# ML estimates for materials that may not exist (not first-principles results)

formula	symmetry	method	intensity of the strongest IR band [km/mol]
Ag₂Mg₃F₈	No. 12	ML-r2SCAN+U and HSE06	561